# Learned estimates of DFT results (not calculations)

rhombohedral PtRu₄ (space group R-3m)
functional: ML-r²SCAN
imaginary part of the relative permittivity at 633 nm: 42.7

tetragonal Cu₂YPt₂ (space group P4/mbm)
functional: ML-r²SCAN
imaginary part of the relative permittivity at 633 nm: 21.1

rhombohedral Sc₄Cu₂NiGa (space group R-3m)
functional: ML-r²SCAN
imaginary part of the relative permittivity at 633 nm: 10.9

Sc2BCuGa4 (space group Imm2)
functional: ML-r²SCAN
imaginary part of the relative permittivity at 633 nm: 24.2

tetragonal LaNiAs₂ (space group P4/nmm)
functional: ML-r²SCAN
imaginary part of the relative permittivity at 633 nm: 10.3

monoclinic Y₅TaHf₆ (space group C2/m)
functional: ML-r²SCAN
imaginary part of the relative permittivity at 633 nm: 16.8

monoclinic Ba₃Ga₂Sn₂ (space group P2/c)
functional: ML-r²SCAN
imaginary part of the relative permittivity at 633 nm: 15.4

hexagonal BaSrU₁₀Cu₈ (space group P-6)
functional: ML-r²SCAN
imaginary part of the relative permittivity at 633 nm: 24.4

monoclinic Mg₂₄IrPd₃Pt₂₀ (space group C2/m)
functional: ML-r²SCAN
imaginary part of the relative permittivity at 633 nm: 16.0

orthorhombic Sc₆Pd₅Si (space group Cmmm)
functional: ML-r²SCAN
imaginary part of the relative permittivity at 633 nm: 7.5

monoclinic Ba₂Ru₂Sn (space group C2/c)
functional: ML-r²SCAN
imaginary part of the relative permittivity at 633 nm: 19.1

tetragonal RhRu₂Zn₅ (space group I4/mmm)
functional: ML-r²SCAN
imaginary part of the relative permittivity at 633 nm: 20.6

orthorhombic BaCaMg₄Pd₄ (space group Pmc2₁)
functional: ML-r²SCAN
imaginary part of the relative permittivity at 633 nm: 10.0

MgCr2B6 (space group Immm)
functional: ML-r²SCAN
imaginary part of the relative permittivity at 633 nm: 16.6

rhombohedral SrZrAs₂ (space group R-3m)
functional: ML-r²SCAN
imaginary part of the relative permittivity at 633 nm: 12.1

tetragonal La₅TaSi₄ (space group P4/m)
functional: ML-r²SCAN
imaginary part of the relative permittivity at 633 nm: 19.6

Y5HfSb6 (space group C2/m)
functional: ML-r2SCAN+rVV10
imaginary part of the relative permittivity at 633 nm: 12.9

cubic MgZrNiIr (space group F-43m)
functional: ML-r²SCAN
imaginary part of the relative permittivity at 633 nm: 10.5

orthorhombic Y₆Ni₂Zn (space group Immm)
functional: ML-r²SCAN
imaginary part of the relative permittivity at 633 nm: 18.6

Ti4ZnCo11 (space group P4mm)
functional: ML-r²SCAN
imaginary part of the relative permittivity at 633 nm: 32.8

tetragonal Nb₂In (space group I-4m2)
functional: ML-r²SCAN
imaginary part of the relative permittivity at 633 nm: 25.2

tetragonal Ba₂InAl₄Pt₃ (space group P-4m2)
functional: ML-r²SCAN
imaginary part of the relative permittivity at 633 nm: 16.7

Mg2CrPd9 (space group P4/mmm)
functional: ML-r²SCAN
imaginary part of the relative permittivity at 633 nm: 18.6

tetragonal V₂Pt₂Ag (space group P4/mbm)
functional: ML-r²SCAN
imaginary part of the relative permittivity at 633 nm: 28.7